{"formula": "TlI(001)/Ge(110) interface", "xc": "ML-r²SCAN+rVV10 with HSE06 band edges", "valence offset (film less substrate) [eV]": -1.76}
{"formula": "P4/nmm SrTiN2(001) on P-4m2 InGaAs2(001) [zincblende (100)]", "xc": "ML-r²SCAN+rVV10 with HSE06 band edges", "valence offset (film less substrate) [eV]": -0.82}
{"formula": "RuAl2(101)/InAs(111)A interface", "xc": "ML-r²SCAN+rVV10 with HSE06 band edges", "valence offset (film less substrate) [eV]": 0.74}
{"formula": "CuInO2(01-12)/TiCoSb(110) interface", "xc": "ML-r²SCAN+rVV10 with HSE06 band edges", "valence offset (film less substrate) [eV]": -0.94}
{"formula": "InSe(0001) [P6_3/mmc]/Zn2V2O7(110) interface, fit 2", "xc": "ML-r²SCAN+rVV10 with HSE06 band edges", "valence offset (film less substrate) [eV]": 2.49}
{"formula": "CaTe(100)/Ag3AsS3(11-20) interface", "xc": "ML-r²SCAN+rVV10 with HSE06 band edges", "valence offset (film less substrate) [eV]": 0.02}
{"formula": "SnS2(0001)/InSb(110) interface, fit 2", "xc": "ML-r²SCAN+rVV10 with HSE06 band edges", "valence offset (film less substrate) [eV]": -2.09}
{"formula": "P-3m1 ZrS2(0001) on P63mc ZnS(0001)A [4H polytype]", "xc": "ML-r²SCAN+rVV10 with HSE06 band edges", "valence offset (film less substrate) [eV]": 0.68}
{"formula": "K3P(0001)/ScAl3N4(010) [wurtzite (11-20)] interface", "xc": "ML-r²SCAN+rVV10 with HSE06 band edges", "valence offset (film less substrate) [eV]": 2.67}
{"formula": "monoclinic Al2O3(100)/CaF2(110) interface, fit 2", "xc": "ML-r²SCAN+rVV10 with HSE06 band edges", "valence offset (film less substrate) [eV]": 2.55}
{"formula": "Fm-3m PrN(100) on Fm-3m Rb2S(110), fit 2", "xc": "ML-r²SCAN+rVV10 with HSE06 band edges", "remark": "4f levels left out", "valence offset (film less substrate) [eV]": 1.49}
{"formula": "CaCd2P2(0001)/PbS(111) interface", "xc": "ML-r²SCAN+rVV10 with HSE06 band edges", "valence offset (film less substrate) [eV]": 0.00}
{"formula": "MgO(100)/CdZnTe2(100) [zincblende (110)] interface", "xc": "ML-r²SCAN+rVV10 with HSE06 band edges", "valence offset (film less substrate) [eV]": -1.21}
{"formula": "Rb2S5(001)/orthorhombic CsPbBr3(010) interface", "xc": "ML-r²SCAN+rVV10 with HSE06 band edges", "valence offset (film less substrate) [eV]": -0.31}
{"formula": "MoSe2(0001)/TlAsS2(001) interface", "xc": "ML-r²SCAN+rVV10 with HSE06 band edges", "valence offset (film less substrate) [eV]": 0.12}
{"formula": "CuCl(110)/KN3(101) interface", "xc": "ML-r²SCAN+rVV10 with HSE06 band edges", "valence offset (film less substrate) [eV]": 1.58}